ML-DFT-r2SCAN predicts that orthorhombic BSi$_3$N$_5$ (P2$_1$2$_1$2$_1$) has a dE_g/dP of 16 meV/GPa.
ML-DFT-r2SCAN predicts that orthorhombic CaZnSe$_2$ (Cmcm) has a dE_g/dP of -2 meV/GPa.
ML-r2SCAN+U predicts that Mn3O4F2 (Cm) has a dE_g/dP of 1 meV/GPa.
ML-r2SCAN+rVV10 predicts that monoclinic LaReO$_4$(CO$_3$) (P2$_1$/c) has a dE_g/dP of 5 meV/GPa.